Estimates, from a fitted model

# ML-estimated electrical resistivity [microhm-centimetres]; ML-estimated formation enthalpy [eV/at.]; ML-estimated volume per atom [Å³/atom]; ML-estimated elastic modulus E [GPa]
MnSiAu2 (Fm-3m) = 48 -0.15 15.8 66
IrSi2 = 24 -0.50 15.0 131
LiCa3 = 9 -0.02 39 15.6
PrAl1.67Si0.33 = 80 -0.63 22 125
InTaS2 = 100 -0.96 20 71
Fe4As3 = 490 -0.19 13.9 137
MnZnSb2 = 79 -0.19 23 71
Ag3Te2 = 200 -0.10 24 36.6
V2GaN (P63/mmc) = 55 -0.79 11.7 243
Sc2Ir2O7 = 280 -2.26 10.9 224
CdInCo3 = 77 0.05 14.8 136
Rb2EuAl9Fe2 = 90 -0.24 21 82
Zr2Cu0.3Ni0.7Ga4 = 75 -0.62 16.6 174